Approximate values from a learned model for real and hypothetical materials:

| Crystal | Symmetry | Case | Theory | Remark | Result |
|---|---|---|---|---|---|
| Mg$_2$O$_4$Ti | Fd-3m | (100) surface plane | ML-DFT (r2SCAN) | - | IP 7.75 eV |
| O$_4$TiZn$_2$ | Imma | at T = 300 K | ML-DFT (r2SCAN) | - | lattice thermal conductivity without isotope scattering 4.9 W/(m K) |
| interface of In$_{0.25}$Ga$_{0.75}$As with Si, strained to Si$_{0.8125}$Ge$_{0.1875}$ (001) | - | - | ML-HSE06 with spin–orbit coupling | this method failed a lab check | conduction band offset ΔE$_c$ (positive if lower in the first layer) -0.28 eV |
| amorphous B52Te28Se20 | - | - | ML-r2SCAN+rVV10 | a learned potential made the glass | mass density (ρ) 4.59 g/cm3 |
| C13H14I4O5 | P-1 | - | ML-r2SCAN+rVV10 | - | effective mass of holes 3.9 m₀ |
| AgIrZr$_4$ | P4/mmm | (001) surface plane | an ML model of the study of adsorption in HSE06 (starting from r2SCAN's structures) | - | CO adsorption energy (HSE06) -3.20 eV |
| Al$_2$BaO$_5$Ra | Cc | - | ML-DFT (r2SCAN) | - | effective mass of holes 7.5 m₀ |
| BCo$_3$Si | Pm-3m | (310) surface plane | ML-DFT (r2SCAN) | - | work function 4.75 eV |
| AgCa$_3$Hf$_2$ | P4/mmm | - | ML-DFT (r2SCAN) | - | estimated E$_{gap}$ 0.00 eV |
| La$_6$S$_2$TaTe$_3$ | C2/m | - | ML-r2SCAN+rVV10 | - | Drude plasma frequency 2.09 eV |
| Ba2YMoO6 | P-1 | (011) surface | ML-DFT (r2SCAN) | - | IP 2.31 eV |
| MgTa$_2$O$_6$(100) grown on BaSnO$_3$(100) | - | - | ML-r2SCAN+rVV10 with HSE06 band edges | - | valence band offset ΔE$_v$ (positive if lower in the substrate) -0.03 eV |
| Bi$_7$O$_{32}$Ti$_8$Y | Cc | - | ML-DFT (r2SCAN) | - | Tr(κ$_L$)/3 of the isotopically pure material at room temperature (BTE, r2SCAN functional) 1.68 W/(m K) |
| Hf2Y2Hg2C3 | P-3m1 | (0001) surface | ML-BEEF-vdW, on RPBE's structures | - | adsorption energy ΔE_O calculated with the BEEF-vdW functional 1.20 eV |
| interface between OsO$_2$ and 4H-SiC(0001) | - | - | ML-r2SCAN with HSE06 band edges | this method failed a lab check | n-SBH 1.75 eV |
| crystalline TiN/HfSiO$_4$ interface, with 7 O/nm² at the interface | - | - | ML-DFT (r2SCAN) | a learned potential made the glass | ideal work of separation with unrelaxed surfaces 3.24 J/m² |
| Zn0.5Mg0.5S0.5Se0.5/Si on GaAs(001) | - | - | ML-HSE06 with spin–orbit coupling | this method failed a lab check | valence band offset ΔE$_v$ (positive if lower in the second layer) -1.51 eV |
| Y10TiIn2 | Im-3m | Ti migration by the vacancy mechanism, path: the easiest | ML-r2SCAN on a learned potential's paths | - | migration energy barrier 1.32 eV |
| As$_{20}$B$_3$Be$_9$W$_4$ | P6$_3$mc | - | ML-DFT (r2SCAN) | without LO-TO splitting | maximum zone-center phonon frequency (no LO-TO splitting) 721 cm⁻¹ |
| AsBePSn | I2$_1$2$_1$2$_1$ | tin vacancy defect | ML-r2SCAN with HSE06 band edges | further charges may be stable | (+/0) level relative to the valence band maximum 0.14 eV |
| GeO$_6$Si$_2$ | I4$_1$/amd | (103) surface plane | ML-r2SCAN+rVV10 | - | IP 7.77 eV |
| a-Si$_{16}$Al$_{10}$Se$_{74}$ | - | - | an ML model of a learned potential | - | mass density (ρ) 3.49 g/cm3 |
| CoNi$_2$Zr | P4/mmm | - | ML-DFT (r2SCAN) | - | modulus of elasticity in shear 87 GPa |
| Ga$_2$O$_6$TeZn | C2 | - | ML-r2SCAN0 | - | estimated E$_{gap}$ 5.23 eV |
| Hf3CrO2 | Immm | - | ML-DFT (PBEsol) | - | bulk modulus B$_0$ 203 GPa |
| AcGaK$_2$O$_4$ | P2/m | - | ML-r2SCAN+rVV10 | - | m$_e$* 0.43 m₀ |
| CaSiSb4 | P-3m1 | - | ML-r2SCAN+rVV10 | - | modulus of elasticity in shear 18.1 GPa |
| Br$_4$CsCu$_2$GaI$_2$ | P2/c | - | ML-r2SCAN+rVV10 | - | m$_e$* 0.41 m₀ |
| B$_4$Co$_3$MnNi$_4$ | P-3m1 | - | ML-DFT (r2SCAN) | - | estimated E$_{gap}$ 0.00 eV |
| amorphous La90Mg10 oxide | - | - | ML-r2SCAN+rVV10 | a learned potential made the glass | formation energy per atom -3.57 eV atom⁻¹ |
| H$_{29}$C$_{26}$N$_5$O$_8$ | R-3 | neutral hydrogen vacancy defect, H-rich chemical potentials | ML-DFT (r2SCAN) | - | formation energy E$_f$ 1.64 eV |
| NbSe$_2$ contact to monolayer Sb$_2$Te$_3$ | - | - | ML-r2SCAN+rVV10 with HSE06 band edges | this method failed a lab check | n-SBH 0.55 eV |